Compound & Space group & System & Theory & Remark & Result \\
\hline
LaScO$_3$/LaGaO$_3$ heterojunction (substrate: GdScO$_3$(001)) & - & - & an ML model of a dielectric-dependent hybrid + spin-orbit coupling & this method failed a lab check & electron barrier from the first layer into the second -0.68 eV \\
hexagonal Nb$_2$V$_3$CrF$_{18}$ & P6$_3$mc, No. 186 & - & ML-r²SCAN+U, with HSE06's ε∞ & - & static permittivity 5.92 \\
C & P63/mmc & dilute Yb solute & ML-r²SCAN+rVV10 & - & heat of solution from its element 6.41 eV \\
amorphous SiMgO$_x$N$_y$ (Si:Mg = 90:10, O:N = 87:13) & - & - & ML-HSE06 & a learned potential made the glass & predicted gap with tail states 5.01 eV \\
SmO_x-inserted amorphous SiO$_2$/HfO$_2$ & - & - & ML-r²SCAN & a learned potential made the glass; this method failed a lab check; the HfO2 is largely crystalline & threshold shift -0.492 V \\
amorphous Ge$_{0.1}$Sb$_{0.1}$Te$_{0.07}$Se$_{0.73}$ & - & - & ML-r²SCAN & a learned potential made the glass & static dielectric constant 13.1 \\
tetragonal Ni$_2$CdSnS$_4$ (001) surface & I$\bar{4}$2m, No. 121 & - & ML-r²SCAN & - & ionization potential 5.11 eV \\
cubic Hf$_3$Nb$_3$N & Fd$\bar{3}$m, No. 227 & - & ML-r²SCAN & - & energy of formation -0.52 eV per atom \\
monoclinic Y$_3$Bi$_3$Se$_6$O$_5$ & P2$_1$/c, No. 14 & - & ML-r²SCAN & - & hole mass 0.66 m_e \\
cubic Rb$_3$La$_2$Ta$_3$O$_{12}$ & Ia$\bar{3}$d, No. 230 & - & ML-HSE06 & - & predicted band gap 5.48 eV \\
amorphous Se78Ti22 oxide & - & - & ML-r²SCAN & a learned potential made the glass & formation energy -1.74 eV/atom \\
Sc2SeO6 & P321 & - & ML-r²SCAN & without LO-TO splitting & top optical phonon 782 cm⁻¹ \\
rhombohedral La$_4$Zn$_3$Al & R$\bar{3}$m, No. 166 & - & ML-HSE06 & - & predicted band gap 0.00 eV \\
trigonal TiTe$_2$ (0001)/triclinic HfZrO$_4$ (101) [baddeleyite (-101)] & - & - & ML-r²SCAN+rVV10 with HSE06 band edges & this method failed a lab check & electron barrier 3.12 eV \\
tetragonal AgCuInGaTe$_4$ & I$\bar{4}$, No. 82 & Th$_\text{Cu}$ defect, at the chemical potential limit most favorable to the defect & ML-r²SCAN+rVV10 with HSE06 band edges & further charges may be stable & formation energy with Fermi level in mid gap 2.90 eV \\
LiAlSi2O6 & C2/c & at 300 K & ML-r²SCAN & - & isotopically pure lattice thermal conductivity 5.2 W/(m K) \\